Estimates from a network trained on simulations for possibly hypothetical materials (not calculations):

amorphous Al47Si46Ti7 oxide | ML-r²SCAN (remark: a learned potential made the glass) | predicted energy gap including band tails 3.22 eV
amorphous Al56Si22Y22 oxide | ML-r²SCAN (remark: a learned potential made the glass) | predicted energy gap including band tails 4.42 eV
melt-quenched amorphous lanthanum silicon oxynitride (Si/(La+Si) = 0.49, N/(N+O) = 0.13) | ML-r²SCAN (remark: a learned potential made the glass) | predicted energy gap including band tails 3.70 eV
amorphous Sb oxynitride with 32% N | ML-HSE (remark: a learned potential made the glass) | predicted energy gap including band tails 2.53 eV
melt-quenched amorphous S0.6Ge0.24Sb0.09Te0.07 | ML-HSE (remark: a learned potential made the glass) | predicted bandgap energy with band tails omitted 2.66 eV
melt-quenched amorphous Se0.43As0.27Ga0.17Si0.13 | ML-HSE (remark: a learned potential made the glass) | predicted bandgap energy with band tails omitted 2.20 eV
amorphous Si72Al24Ti4 oxynitride with 14% N | ML-HSE (remark: a learned potential made the glass) | predicted energy gap including band tails 3.94 eV
melt-quenched amorphous Se0.36Ge0.34Te0.3 | ML-r²SCAN+D3 (remark: a learned potential made the glass) | predicted bandgap energy with band tails omitted 1.18 eV
melt-quenched amorphous Y0.5Al0.43Si0.07O1.54 | ML-r²SCAN (remark: a learned potential made the glass) | predicted energy gap including band tails 4.27 eV
amorphous As73Y16Al6La5 oxide | ML-HSE (remark: a learned potential made the glass) | predicted energy gap including band tails 4.68 eV
melt-quenched amorphous Mg0.52Si0.25Al0.19Ti0.04O1.38 | ML-HSE (remark: a learned potential made the glass) | predicted energy gap including band tails 4.95 eV
amorphous As23Sb37Se40 | ML-r²SCAN+D3 (remark: a learned potential made the glass) | predicted bandgap energy with band tails omitted 1.25 eV
amorphous Si47Ta35Ti18 oxynitride with 37% N | ML-r²SCAN (remark: a learned potential made the glass) | predicted energy gap including band tails 2.16 eV
amorphous As59Al41 oxide | ML-r²SCAN (remark: a learned potential made the glass) | predicted energy gap including band tails 3.56 eV
melt-quenched amorphous Te0.63Si0.37 | ML-HSE (remark: a learned potential made the glass) | predicted bandgap energy with band tails omitted 1.80 eV
amorphous Y73Se27 oxide | ML-r²SCAN (remark: a learned potential made the glass) | predicted energy gap including band tails 3.51 eV
melt-quenched amorphous Se0.44Ge0.43Si0.13 | ML-r²SCAN+D3 (remark: a learned potential made the glass) | predicted bandgap energy with band tails omitted 1.41 eV
amorphous Al65Si23Sr9Ti3 oxide | ML-HSE (remark: a learned potential made the glass) | predicted energy gap including band tails 4.86 eV
melt-quenched amorphous Te0.36S0.26Se0.22Sb0.16 | ML-HSE (remark: a learned potential made the glass) | predicted bandgap energy with band tails omitted 1.43 eV
melt-quenched amorphous Si0.63Ta0.37O2.19 | ML-HSE (remark: a learned potential made the glass) | predicted energy gap including band tails 5.23 eV
melt-quenched amorphous scandium silicon yttrium oxynitride (Si/(Sc+Si+Y) = 0.37, Y/(Sc+Si+Y) = 0.08, N/(N+O) = 0.36) | ML-HSE (remark: a learned potential made the glass) | predicted energy gap including band tails 4.03 eV
amorphous Si68Ta32 oxynitride with 20% N | ML-r²SCAN (remark: a learned potential made the glass) | predicted energy gap including band tails 2.64 eV
amorphous Si71Ta29 oxynitride with 14% N | ML-r²SCAN (remark: a learned potential made the glass) | predicted energy gap including band tails 2.82 eV
amorphous Si72Y22La6 oxide | ML-HSE (remark: a learned potential made the glass) | predicted energy gap including band tails 5.86 eV
melt-quenched amorphous Se0.7Ge0.18Si0.12 | ML-r²SCAN+D3 (remark: a learned potential made the glass) | predicted bandgap energy with band tails omitted 1.87 eV
amorphous Sc38Mg33Ge29 oxide | ML-r²SCAN (remark: a learned potential made the glass) | predicted energy gap including band tails 3.84 eV
amorphous Si79Ti21 oxynitride with 29% N | ML-HSE (remark: a learned potential made the glass) | predicted energy gap including band tails 3.09 eV
melt-quenched amorphous Te0.54Ge0.24Sb0.22 | ML-r²SCAN+D3 (remark: a learned potential made the glass) | predicted bandgap energy with band tails omitted 0.95 eV
amorphous Hg22As6Si53Se19 | ML-r²SCAN+D3 (remark: a learned potential made the glass) | predicted bandgap energy with band tails omitted 1.56 eV
melt-quenched amorphous Al0.53Ta0.47O1.97 | ML-r²SCAN (remark: a learned potential made the glass) | predicted energy gap including band tails 3.78 eV
amorphous Sb11Si10As10Se69 | ML-r²SCAN+D3 (remark: a learned potential made the glass) | predicted bandgap energy with band tails omitted 1.65 eV
melt-quenched amorphous titanium tantalum strontium oxynitride (Ta/(Ti+Ta+Sr) = 0.38, Sr/(Ti+Ta+Sr) = 0.09, N/(N+O) = 0.3) | ML-HSE (remark: a learned potential made the glass) | predicted energy gap including band tails 3.12 eV